Predictions of a model fitted to DFT.

When NiB on diamond(001) is calculated with ML-r²SCAN with HSE06 band edges (remark: this method failed a lab check), the n-type SBH is 4.51 eV.